molybdenum in aluminum at 800 K by ML-r2SCAN meta-GGA -> segregation free energy at grain boundaries (ΔF_seg) -0.33 eV
Ga in Cu at 500 K by ML-r2SCAN meta-GGA -> segregation free energy at grain boundaries (ΔF_seg) -0.23 eV